Compound, Symmetry, Theory, ρ_0λ product [×10⁻¹⁶ Ω m²]
Ba2GaBi4 intermetallic, I4/mmm, ML-r²SCAN+rVV10, 18.0
Hf2FeMo2 intermetallic, C2/m, ML-r²SCAN, 16.7
Co3 Fe3 Hf2 Tc2 Th2, R-3m, ML-r²SCAN, 21.6
YGa3, Pmm2, ML-r²SCAN, 20.4
Pt1 Si1 Zn1 Zr1, F-43m, ML-r²SCAN, 25.0
Ag6 Al7 Ca4 Mg2 Sc2, P2, ML-r²SCAN, 21.0
Co2 Er1 Ga1 Pt1 Sn4, P1, ML-r²SCAN, 30.4
LaMg8Sc4, I4/mmm, ML-r²SCAN, 24.8
V2Rh3Cu, Cmmm, ML-r²SCAN, 16.1
magnesium silver phosphide MgAg2P2, I4/mmm, ML-r²SCAN, 19.4
AgIn4Bi2 intermetallic, Cmmm, ML-r²SCAN+rVV10, 12.7
LaIr2Al9, I41/amd, ML-r²SCAN, 29.3
O25 P2 W7, P2_1/c, ML-r²SCAN+U, 61.2
Al2RhFe, P4/mmm, ML-r²SCAN, 20.8
As3 C3 Ta2 Ti4, C2/c, ML-r²SCAN, 20.9
SrAgAu2Si2, P-3m1, ML-r²SCAN, 14.3